Ce2Lu3Pu8Au9O38 (space group P-1) was studied in ML-DFT-r2SCAN, where its ε∞ (r2SCAN) equals 6.91.